At the ML-DFT-r2SCAN level, ScRu2Zn2C (P4/mmm) shows a Young's modulus of elasticity of 229 GPa. At the ML-r²SCAN+D4 level, CdGaBiSe (P63mc) shows a Young's modulus of elasticity of 55 GPa. According to ML-DFT-r2SCAN, Ni2Pt5Ga (Pbam) has a Young's modulus of elasticity of 208 GPa. At the ML-DFT-r2SCAN level, YPdGe$_3$ (Cmmm, #65) shows a Young's modulus of elasticity of 128 GPa. According to ML-DFT-r2SCAN, Si$_{38}$VN$_{39}$ (P31m, #157) has a Young's modulus of elasticity of 280 GPa. According to ML-DFT-r2SCAN, YInF$_6$ (Fm$\bar{3}$m, #225) has a Young's modulus of elasticity of 88 GPa. According to ML-DFT-r2SCAN, SiNb6Se8 (P-3) has a Young's modulus of elasticity of 143 GPa. At the ML-DFT-r2SCAN level, Sr$_5$Co$_4$N$_5$ (I4/mmm, #139) shows a Young's modulus of elasticity of 102 GPa. At the ML-DFT-r2SCAN level, HfTi$_2$ScN (P2$_1$/c, #14) shows a Young's modulus of elasticity of 181 GPa. At the ML-DFT-r2SCAN level, LiAsWO$_6$ (P$\bar{4}$2$_1$m, #113) shows a Young's modulus of elasticity of 211 GPa. At the ML-r²SCAN+rVV10 level, Li$_6$CuGe$_2$Te$_9$ (I$\bar{4}$2m, #121) shows a Young's modulus of elasticity of 23 GPa. According to ML-DFT-PBEsol, SrPr2PaTc9N7 (P63/mmc) has a Young's modulus of elasticity of 264 GPa. At the ML-r²SCAN+U level, Ca5Zn4Sb6O24 (I4122) shows a Young's modulus of elasticity of 161 GPa. At the ML-r²SCAN+U level, Sr4Co3O7(BO3) (Amm2) shows a Young's modulus of elasticity of 163 GPa. According to ML-r²SCAN+rVV10, Li$_3$MoN$_3$ (Cc, #9) has a Young's modulus of elasticity of 119 GPa. According to ML-DFT-r2SCAN, CsSr$_2$O$_4$ (Fd$\bar{3}$m, #227) has a Young's modulus of elasticity of 56 GPa. At the ML-DFT-r2SCAN level, Pb4TaLi2RbO12 (C2, no. 5) shows a Young's modulus of elasticity of 80 GPa. According to ML-DFT-r2SCAN, Sr$_6$GaBi (P4/mmm, #123) has a Young's modulus of elasticity of 34 GPa. At the ML-r²SCAN+rVV10 level, CsHf$_{20}$NiTe$_8$ (Pm, #6) shows a Young's modulus of elasticity of 75 GPa. According to ML-r²SCAN+rVV10, CaHgSn2S4 (P-3) has a Young's modulus of elasticity of 36 GPa. According to ML-DFT-r2SCAN, Y$_4$P$_2$S$_3$ (Pnnm, #58) has a Young's modulus of elasticity of 115 GPa. According to ML-DFT-PBEsol, Y$_{12}$Ni$_6$Ga (Im$\bar{3}$, #204) has a Young's modulus of elasticity of 71 GPa. At the ML-DFT-r2SCAN level, LaTaNbRu$_2$ (I$\bar{4}$m2, #119) shows a Young's modulus of elasticity of 89 GPa. At the ML-DFT-r2SCAN level, Ca$_3$Al$_7$Si$_5$ (P31m, #157) shows a Young's modulus of elasticity of 98 GPa.